Compound & Symmetry & System & Method & Remark & (0/+) defect level above the top of the valence band [eV] \\
\hline
DyKS2 & R-3m & Cl dopant on a S site & ML-r2SCAN+rVV10 with HSE06 band edges & further charges may be stable; 4f levels left out & 3.15 \\